Neural-network predictions for real and hypothetical materials (not first-principles results)

| formula | symmetry | system | functional | result |
|---|---|---|---|---|
| Ti7In8 | Fm-3m | (100) surface | an ML model of the study of adsorption in HSE06 (starting from r2SCAN's structures) | ΔE_H* (HSE06) -0.86 eV |
| Y2CoNi3 | P6/mmm | (10-11) surface | ML-RPBE | DFT-RPBE adsorption energy E_ads of S -2.90 eV |
| Sr₂SbN₃ | Cc, No. 9 | (010) facet | ML-RPBE | DFT-RPBE adsorption energy E_ads of H -0.90 eV |
| MgTi₄C₂S₃ | R3̄m, No. 166 | (101̄10) facet | an ML model of the study of adsorption in HSE06 (starting from r2SCAN's structures) | ΔE_H* (HSE06) -0.17 eV |